These calculated values have been blurred a little, so none is exact.

The short answer is that the approximate r2SCAN+rVV10 with HSE06 band edges Schottky barrier height for holes for P6/mmm NbB2(11-20) on I222 Ag2BaSnS4(010) (remark: this method failed a lab check: a barrier's change between two metals on one substrate) is about -0.15 eV.
The predicted migration barrier Em in the [0 0 1] direction for interstitial Co diffusion in corundum aluminum oxide (q = +3) (remark: At the highest saddle the closed shell isn't the lowest electronic state; If the spin changes on the way, to 4 unpaired electrons, the barrier in r2SCAN in the smaller cell could be as low as 4.15 eV; If the spin changes on the way, to 2 unpaired electrons, the barrier in r2SCAN could be as low as 3.87 eV; If the spin changes on the way, to 2 unpaired electrons, the barrier in HSE06 could be as low as 3.60 eV), using approximate HSE06 hybrid DFT, is about 4.63 eV.
For a system consisting of substitutional Mg on the Hf site complexed with substitutional C on the O site in m-hafnia, the approximate HSE06 hybrid DFT binding energy of the complex (neutral defects, energy released on pairing) is about 5.25 eV.
At the approximate r2SCAN meta-GGA level, the Arrhenius activation energy for diffusion for vacancy-assisted diffusion of substitutional Sn on Mo sites in bcc molybdenum is 4.03 eV.
Within the approximate r2SCAN (VASP, relaxed) approximation, the n-SBH change for the boron dopant replacing silicon at site 1 of atomic plane 3 (coordinated by 4 Si) at the interface between silicon and amorphous Ti0.50Si0.50, sample 14 takes the value about 0.3 eV.
If you need the bulk-to-site segregation energy for the tin dopant replacing silicon at site 1 of atomic plane 5 (coordinated by 4 Si) at the interface between silicon and amorphous Mo0.33Si0.67, sample 3, approximate r2SCAN (VASP, relaxed, force limit: 0.01, spin orbit: False) gives about -0.18 eV.
Approximate r2SCAN (VASP, relaxed) n-SBH change for P replacing Si at site 3, coordinated by 5 Ti and 2 Ge, in the amorphous layer of an a-Ti0.62(Si,Ge)0.38/Si0.5Ge0.5 contact (sample 1): about -0.06 eV.
The approximate r2SCAN+rVV10 value of the ideal work of separation for the Co(0001)–TiN(110) interface is about 2.83 J/m².
[approximate r2SCAN+rVV10 with HSE06 band edges] The Schottky barrier height for electrons for Pm-3m YMg(110) on Pmc21 AlGaN2(100) [wurtzite (11-20)] (remark: this method failed a lab check: a barrier's change between two metals on one substrate) is about 1.8 eV.
Applied to Li on Zn's site next to a vacancy of Zn in zinc-blende ZnSe (F-43m) (remark: Li_Zn–v_Zn can rearrange into a lower defect), approximate HSE06 hybrid DFT gives the binding energy of the complex ((Li(Zn)-V(Zn))^{3-} from Li(Zn)^{-} + V(Zn)^{2-}, energy released on pairing) as -0.76 eV.
Note on N substituting for As at the In0.25Ga0.75As/GaAs(001) heterointerface (1.56 x 10^14 cm^-2): interfacial segregation energy relative to bulk GaAs with approximate HSE06 hybrid DFT is about -0.11 eV.
[approximate HSE06 hybrid DFT] The binding energy of the complex (neutral defects, energy released on pairing) for substitutional Li on the Ga site complexed with substitutional Al on the Ga site in β-gallium(III) oxide (C2/m) is about 0.16 eV.
Question: For Pb_Ge or Pb_Si at the Ge/Si(001) interface (0.84 x 10^14 cm^-2), what is the energy change on moving the impurity from bulk germanium to the interface in approximate r2SCAN meta-GGA? Answer: 0.0 eV.
Within the approximate HSE06 hybrid DFT approximation, the metastable (3-/4-) transition level below the conduction band for substitutional Y on the Hf site complexed with substitutional P on the Si site in hafnon (hafnium orthosilicate) (remark: some electrons of P_Si–Y_Hf(-4) may be the host's own; P_Si–Y_Hf(-4) may not be converged) takes the value 0.83 eV.
Going by approximate r2SCAN meta-GGA, the energy of vacancy formation for vacancy-assisted diffusion of substitutional Ti on Ni sites in fcc nickel should be about 1.52 eV.
Method: approximate HSE06 hybrid DFT; property: interfacial segregation energy relative to bulk InP; structure: Mn substituting for Ga or In at the In0.5Ga0.5As/InP(001) interface (1.43 x 10^14 cm^-2); value: -0.09 eV.
For a system consisting of SnSe(010) (Cmcm)/half-Heusler NdPdBi(100) (remark: 4f levels left out), the approximate r2SCAN+rVV10 with HSE06 band edges electron barrier from NdPdBi into SnSe is -0.7 eV.
